Surrogate-model predictions

Calculations on F on O's site next to Zn on Si's site in α-quartz SiO2 in P3221 with surrogate HSE06 (remark: shallow levels aren't counted) yield a donor level (0/1+) above E_v of 0.62 eV.
With ML-predicted HSE06, we obtain for interstitial F next to interstitial N in 2H-MoS2 in P63/mmc (remark: shallow levels aren't counted) an acceptor level (1-/0) above E_v of 1.16 eV.
Calculations on Li on the Al site paired with interstitial Li in α-alumina in R-3c, no. 167 with surrogate HSE06 (remark: shallow levels aren't counted) yield a double donor level (1+/2+) above E_v of 0.33 eV.
Calculations on Sc on the Hf site paired with Ta on the Hf site in baddeleyite-type hafnium oxide with ML-HSE06 (remark: shallow levels aren't counted) yield an acceptor level (1-/0) above E_v of 4.79 eV.
With ML-predicted HSE06, we obtain for Nb on the W site paired with Si on the W site in 2H-tungsten diselenide in P6_3/mmc, no. 194 (remark: shallow levels aren't counted) a double acceptor level (2-/1-) above E_v of 0.88 eV.
Calculations on Ge on the Ga site paired with interstitial Ni in beta-gallium oxide in C2/m, no. 12 with ML-predicted HSE06 (remark: shallow levels aren't counted) yield a triple donor level (2+/3+) above E_v of 2.08 eV.
Calculations on C on As's site next to Ta on In's site in CuAu-I ordered InGaAs2 in P-4m2 (an ordered alloy) with ML-estimated HSE06 (remark: shallow levels aren't counted) yield a donor level (0/1+) above E_v of 0.59 eV.
Calculations on Sn on Al's site next to a vacancy of N in wurtzite AlN in P63mc with surrogate HSE06 (remark: shallow levels aren't counted) yield a double donor level (1+/2+) above E_v of 2.93 eV.
With estimated HSE06, we obtain for Al on the Zr site paired with As on the O site in m-zirconia (remark: shallow levels aren't counted) a transition level (4+/6+) above E_v of 0.9 eV.
With surrogate HSE06, we obtain for Te on the O site paired with interstitial Cr in rutile (titanium dioxide) (remark: shallow levels aren't counted) a transition level (7+/8+) above E_v of 0.12 eV.
Calculations on In on Si's site next to Si on C's site in 4H-SiC in P63mc with estimated HSE06 (remark: shallow levels aren't counted) yield a donor level (0/1+) above E_v of 0.78 eV.
Calculations on Zn on Ge's site next to interstitial Fe in diamond-cubic Ge in Fd-3m with ML-predicted HSE06 (remark: shallow levels aren't counted) yield an acceptor level (1-/0) above E_v of 0.21 eV.
With ML-HSE06, we obtain for Re on In's site next to Te on O's site in bixbyite In2O3 in Ia-3 (remark: shallow levels aren't counted) a transition level (6+/8+) above E_v of 0.02 eV.
With surrogate HSE06, we obtain for the Hf vacancy paired with interstitial K in zircon-type hafnium silicate (remark: shallow levels aren't counted) a double donor level (1+/2+) above E_v of 0.42 eV.
With estimated HSE06, we obtain for As on Mg's site next to a vacancy of Mg in MgO in Fm-3m (remark: shallow levels aren't counted) an acceptor level (1-/0) above E_v of 3.3 eV.
With ML-estimated HSE06, we obtain for a substitutional Te impurity paired with interstitial Cr in silicon (Si) (remark: shallow levels aren't counted) a donor level (0/1+) above E_v of 1.1 eV.
Calculations on C on the Si site paired with interstitial Na in β-silicon nitride in P6_3/m, no. 176 with ML-estimated HSE06 (remark: shallow levels aren't counted) yield a donor level (0/1+) above E_v of 3.05 eV.
Calculations on Li on the Cu site paired with Te on the O site in cubic cuprous oxide (Cu2O) in Pn-3m, no. 224 with ML-HSE06 (remark: shallow levels aren't counted) yield a triple donor level (2+/3+) above E_v of 0.04 eV.
With ML-estimated HSE06, we obtain for interstitial Cr paired with interstitial F in tetragonal strontium titanate (remark: shallow levels aren't counted) an acceptor level (1-/0) above E_v of 3.2 eV.
Calculations on As on the O site paired with the O vacancy in cubic yttrium oxide with ML-estimated HSE06 (remark: shallow levels aren't counted) yield a double donor level (1+/2+) above E_v of 2.05 eV.
With ML-HSE06, we obtain for As on O's site next to Ca on Zr's site in HfZrO4 in Pc (an ordered alloy) (remark: shallow levels aren't counted) a transition level (3+/5+) above E_v of 1.44 eV.
Calculations on Ti on the Ga site paired with Y on the Ga site in gallium nitride (GaN) with surrogate HSE06 (remark: shallow levels aren't counted) yield a donor level (0/1+) above E_v of 2.89 eV.
Calculations on F on N's site next to a vacancy of N in BN in F-43m with ML-predicted HSE06 (remark: shallow levels aren't counted) yield an acceptor level (1-/0) above E_v of 4.69 eV.
Calculations on Mo on the B site paired with interstitial F in cubic boron arsenide in F-43m, no. 216 with estimated HSE06 (remark: shallow levels aren't counted) yield an acceptor level (1-/0) above E_v of 1.58 eV.
With ML-estimated HSE06, we obtain for Sb on Si's site next to interstitial Li in zinc-blende SiGe in F-43m (an ordered alloy) (remark: shallow levels aren't counted) a transition level (0/2+) above E_v of 0.9 eV.
With surrogate HSE06, we obtain for Ni on the La site paired with Sr on the La site in rhombohedral perovskite lanthanum aluminate (remark: shallow levels aren't counted) a double donor level (1+/2+) above E_v of 0.19 eV.
With estimated HSE06, we obtain for a vacancy of O next to interstitial Co in ZrSiO4 in I41/amd (remark: shallow levels aren't counted) an acceptor level (1-/0) above E_v of 5.24 eV.
With ML-predicted HSE06, we obtain for As on the Zn site paired with Br on the S site in zinc-blende ZnS (remark: shallow levels aren't counted) a transition level (0/2+) above E_v of 1.54 eV.
With estimated HSE06, we obtain for the Si vacancy paired with interstitial K in orthorhombic disilicon dinitride oxide (Si2N2O) in Cmc2_1, no. 36 (remark: shallow levels aren't counted) a donor level (0/1+) above E_v of 1.27 eV.
With ML-predicted HSE06, we obtain for W on the Be site paired with the Be vacancy in wurtzite beryllium oxide (remark: shallow levels aren't counted) a transition level (4-/2-) above E_v of 8.89 eV.
With surrogate HSE06, we obtain for Li on the Ce site paired with N on the O site in ceria (CeO2) (remark: shallow levels aren't counted) a transition level (4-/3-) above E_v of 2.43 eV.